Estimates for ideal, clean interfaces

Fm-3m Ag(100) on Pnma SrCaSi(001) | surrogate r2SCAN+rVV10 (remark: this method failed a lab check: work of separation) | work of separation: 1.4 J/m²
Pm-3m Ba3SnO(110) on Pmc21 AlGaN2(100) [wurtzite (11-20)] | surrogate r2SCAN+rVV10 (remark: this method failed a lab check: work of separation) | work of separation: 1.07 J/m²
C2 Ni5Ge3(110) on Fm-3m SrO(100) | surrogate r2SCAN+rVV10 (remark: this method failed a lab check: work of separation) | work of separation: 1.19 J/m²
Fm-3m ThN(100) on Pm-3m KHgF3(100) | surrogate r2SCAN+rVV10 (remark: this method failed a lab check: work of separation) | work of separation: 5.57 J/m²
bcc Mo (110)/tetragonal CdSnAs2 (101) interface | surrogate r2SCAN+rVV10 (remark: this method failed a lab check: work of separation) | work of separation: 2.43 J/m²
rutile IrO2 (110)/tetragonal CaHCl (001) interface | surrogate r2SCAN+rVV10 (remark: this method failed a lab check: work of separation) | work of separation: 0.63 J/m²
Na (110) in contact with CdF2 (111) (fluorite type) | surrogate r2SCAN+rVV10 (remark: this method failed a lab check: a work of adhesion's change between two substrates) | work of separation: 2.17 J/m²
cubic Mo3Ga (111)/rhombohedral Tl2O (0001) interface | surrogate r2SCAN+rVV10 (remark: this method failed a lab check: work of separation) | work of separation: 1.56 J/m²
Au (111) in contact with Ta2C (01−12) (anti-CdI2 type) | surrogate r2SCAN+rVV10 (remark: this method has passed no lab check, and failed one on pairs that react) | work of separation: 3.4 J/m²
cubic SrCl2 (111)/phase III KNO3 (11-20) interface | surrogate r2SCAN+rVV10 | work of separation: 0.28 J/m²
L12 CuAu3 (111)/monoclinic Pt3Si (11-1) interface | surrogate r2SCAN+rVV10 | work of separation: 2.76 J/m²
trigonal BaSb2O6 (11-20)/tetragonal La2Pd2O5 (110) interface | surrogate r2SCAN+rVV10 | work of separation: 1.44 J/m²
monoclinic TaON (111)/tetragonal BaTiO3 (100) interface | surrogate r2SCAN+rVV10 | work of separation: 1.35 J/m²
bcc Mo (110)/chalcopyrite AgGaTe2 (110) interface | surrogate r2SCAN+rVV10 (remark: this method failed a lab check: work of separation) | work of separation: 2.22 J/m²
cubic YPd3 (110)/cubic MgRh2O4 (110) interface | surrogate r2SCAN+rVV10 (remark: this method failed a lab check: work of separation) | work of separation: 3.84 J/m²
cubic LaTe (100)/tetragonal CoPt (101) interface | surrogate r2SCAN+rVV10 | work of separation: 2.35 J/m²
delafossite PtCoO2 (0001)/orthorhombic RbO (011) interface | surrogate r2SCAN+rVV10 (remark: this method failed a lab check: work of separation) | work of separation: 1.44 J/m²
tetragonal Ta2B (101)/hexagonal Ho (0001) interface | surrogate r2SCAN+rVV10 | work of separation: 3.61 J/m²
orthorhombic FeAl3Si2 (001)/anti-Ruddlesden-Popper Ca4P2O (101) interface | surrogate r2SCAN+rVV10 (remark: this method failed a lab check: work of separation) | work of separation: 1.54 J/m²
hexagonal AuSn (10-10)/orthorhombic BiInO3 (100) interface | surrogate r2SCAN+rVV10 (remark: this method failed a lab check: work of separation) | work of separation: 0.96 J/m²
F-43m LuNiSb(110) on Cmc21 K2Se3(100) | surrogate r2SCAN+rVV10 | work of separation: 1.98 J/m²
tetragonal Pd4Se (001)/CsCl-type PrCd (100) interface | surrogate r2SCAN+rVV10 | work of separation: 4.08 J/m²
α-Th (110)/rhombohedral Ni3C (01-12) interface | surrogate r2SCAN+rVV10 | work of separation: 3.76 J/m²
P6/mmm TiB2(10-11) on Fm-3m ScSb(100) | surrogate r2SCAN+rVV10 | work of separation: 2.13 J/m²
tetragonal Ta2B (001)/orthorhombic CsPbBr3 (010) interface | surrogate r2SCAN+rVV10 (remark: this method failed a lab check: work of separation) | work of separation: 1.56 J/m²
Fm-3m Pd(111) on I4/mmm TaNi2(001) | surrogate r2SCAN+rVV10 | work of separation: 4.42 J/m²
tetragonal Zr5Te4 (110)/bcc Mo (111) interface | surrogate r2SCAN+rVV10 | work of separation: 2.05 J/m²
orthorhombic Zr2Se (010)/rhombohedral Bi2GeTe4 (0001) interface | surrogate r2SCAN+rVV10 (remark: this method failed a lab check: work of separation) | work of separation: 1.74 J/m²
cubic Mo3Si (110)/cubic Rb2Te (110) interface | surrogate r2SCAN+rVV10 (remark: this method failed a lab check: work of separation) | work of separation: 1.04 J/m²
4H SiC (10-10)/zircon-type CaCrO4 (110) interface | surrogate r2SCAN+rVV10 | work of separation: 2.17 J/m²
monoclinic NbSe3 (001)/cubic Mo3Si (110) interface | surrogate r2SCAN+rVV10 | work of separation: 2.8 J/m²
rhombohedral MgCN2 (11-20)/hexagonal BN (0001) interface | surrogate r2SCAN+rVV10 | work of separation: 0.33 J/m²